# Neural-network predictions for materials that may not exist (not first-principles results)

When GaSb(001) covered by IrGe is calculated with ML-r2SCAN, the γ_int is 0.70 J/m². When 6H-SiC(0001) covered by HfAl3 is calculated with ML-r2SCAN, the γ_int is 1.83 J/m². We ran ML-r2SCAN on Au3Cu on BP(001) and found that its γ_int is 0.89 J/m². We ran ML-r2SCAN on AlAs(001) covered by Sc3Si5 and found that its γ_int is 0.35 J/m². We ran ML-r2SCAN on InAs(001) covered by YGa2 and found that its γ_int is -0.04 J/m². When Si(110) covered by ScNi, with S segregated at the interface is calculated with ML-r2SCAN, the γ_int is -0.85 J/m². We ran ML-r2SCAN on SiGe(110) covered by VB and found that its γ_int is 1.85 J/m². We ran ML-r2SCAN on Zr2Cu on BAs(001) and found that its γ_int is -0.31 J/m². When 3C-SiC(001) covered by Rh3Te2 is calculated with ML-r2SCAN, the γ_int is 0.83 J/m². We ran ML-r2SCAN on ZrN on GaSb(001) and found that its γ_int is 1.34 J/m². We ran ML-r2SCAN on H-terminated diamond(001) covered by WC and found that its γ_int is 4.05 J/m². We ran ML-r2SCAN on AlGaSb2(110) covered by YSb and found that its γ_int is 0.60 J/m². When CrSi on 4H-SiC(0001) is calculated with ML-r2SCAN, the γ_int is 2.29 J/m². We ran ML-r2SCAN on ZrNi on Si(001), with segregated H and found that its γ_int is -0.26 J/m². When InP(110) covered by CoGa3 is calculated with ML-r2SCAN, the γ_int is 0.82 J/m². We ran ML-r2SCAN on AlP(110) covered by VPt and found that its γ_int is 0.84 J/m². We ran ML-r2SCAN on Ge(001) covered by Co2Si and found that its γ_int is 1.44 J/m². When ZnS(110) covered by AuGa is calculated with ML-r2SCAN, the γ_int is 0.75 J/m². We ran ML-r2SCAN on N-terminated diamond(111) covered by V5Si3 and found that its γ_int is 5.05 J/m². We ran ML-r2SCAN on Mo3Si on InAs(110) and found that its γ_int is 1.62 J/m². We ran ML-r2SCAN on AlN(000-1) covered by LaS and found that its γ_int is 1.76 J/m². We ran ML-r2SCAN on AlN(000-1) covered by ZrSi and found that its γ_int is 2.29 J/m². We ran ML-r2SCAN on O-terminated diamond(001) covered by ZrGa2 and found that its γ_int is -3.83 J/m². When H-terminated diamond(001) covered by Rh2P is calculated with ML-r2SCAN, the γ_int is 1.77 J/m².